Estimated by a model fitted to DFT

Formula; Functional; Remark; Work of separation [J/m²]
orthorhombic Hf₃AlN(001) on rhombohedral Ni₃S₂(10-11); estimated r2SCAN+rVV10; -; 2.85
tetragonal Zr₅Te₄(100) on cubic K₂O(110); estimated r2SCAN+rVV10; this method failed a lab check: work of separation; 0.93
Ni(001) bonded to Si-terminated Mo₅Si₃(110) (W5Si3 structure); estimated r2SCAN+rVV10; this method has passed no lab check, and failed one on pairs that react; 4.57
scheelite CaWO₄(001) on trigonal SrMg₂As₂(0001); estimated r2SCAN+rVV10; -; 0.75
P4/mbm Nb3B2(100) on Fm-3m Yb(111); estimated r2SCAN+rVV10; -; 2.33
Pt(111) bonded to PbWO₄(001) (scheelite structure); estimated r2SCAN+rVV10; this method failed a lab check: a work of adhesion's change between two substrates; 0.77
Pm-3n Mo3Ga(100) on Pnma MoGe2(101); estimated r2SCAN+rVV10; -; 3.92
bcc W(111) on tetragonal AgGaS₂(110); estimated r2SCAN+rVV10; this method failed a lab check: work of separation; 2.62
defect chalcopyrite ZnAl₂Te₄(100) on tetragonal AgAlS₂(101); estimated r2SCAN+rVV10; -; 0.44
I4/mcm Zr2Ni(110) on P6/mmm ScB2(0001); estimated r2SCAN+rVV10; -; 7.41
Cd(0001) bonded to B-terminated TaB₂(0001) (aluminium diboride structure); estimated r2SCAN+rVV10; this method has passed no lab check, and failed one on pairs that react; 1.49
Fm-3m Al(110) on I-42d CuInS2(110); estimated r2SCAN+rVV10; this method failed a lab check: work of separation; 1.22
cubic ZrRh₃(110) on delafossite PtCoO₂(0001); estimated r2SCAN+rVV10; -; 5.34
cubic V₃Si(110) on cubic ZrN(100); estimated r2SCAN+rVV10; -; 3.38
CrB-type NiB(010) on fcc Pt(110); estimated r2SCAN+rVV10; -; 4.19
orthorhombic K₂PtS₂(001) on ferroelectric orthorhombic HfO₂(100); estimated r2SCAN+rVV10; -; 0.42
Pm-3m FeNi3(100) on Pnma TiSi(210); estimated r2SCAN+rVV10; -; 4.82
cubic Mo₃Si(110) on rock-salt LaBi(100); estimated r2SCAN+rVV10; -; 2.11
rhombohedral Ba₂BiSbO₆(11-20) on cubic Cs₂SnCl₆(110); estimated r2SCAN+rVV10; -; 0.22
monoclinic MoO₂(10-1) on orthorhombic Cu₂SnTe₃(010); estimated r2SCAN+rVV10; -; 0.3
rhombohedral RbLuSe₂(11-20) on fluorite ThO₂(111); estimated r2SCAN+rVV10; -; 0.72
hexagonal TiB₂(10-11) on trigonal TiSe₂(0001); estimated r2SCAN+rVV10; -; 0.85
P21/m Ir4Si5(001) on I4/mcm SrS2(112); estimated r2SCAN+rVV10; this method failed a lab check: work of separation; 1.43
cubic LaPd₃(111) on cubic SrTl(110); estimated r2SCAN+rVV10; -; 1.71